formula, symmetry, method, remark, top optical phonon [cm⁻¹]
Cd(OH)₂·H₂O, P1, ML-r2SCAN, without LO-TO splitting, 3659
Cu₃Li₂Na₃O₁₂Ru₄, Cmcm, ML-r2SCAN+U, without LO-TO splitting, 700
SnIBr, Pnnm, ML-r2SCAN+rVV10, without LO-TO splitting, 163
Ga₃Sc₃SiZr₃, P3, ML-r2SCAN, without LO-TO splitting, 315